Keep in mind that the ML-estimated thermal conductivity of Ho2S3O9 is 0.32 W/m·K. Keep in mind that the ML-estimated thermal conductivity of CeSbS$_{2}$O is 0.66 W/m·K. Keep in mind that the ML-estimated thermal conductivity of CuCo$_{1.1}$Sn$_{0.9}$S$_{4}$ is 1.6 W/m·K. Keep in mind that the ML-estimated thermal conductivity of Eu$_{3}$MgSi$_{2}$ is 0.8 W/m·K. Keep in mind that the ML-estimated thermal conductivity of LiHgBiS$_{3}$ is 0.60 W/m·K. Keep in mind that the ML-estimated thermal conductivity of SrMg$_{2}$Ge$_{2}$ is 13 W/m·K. Keep in mind that the ML-estimated thermal conductivity of Nb$_{3.78}$Ge$_{0.22}$ is 17 W/m·K. Keep in mind that the ML-estimated thermal conductivity of SrBe$_{2}$Sb$_{2}$ is 4.9 W/m·K.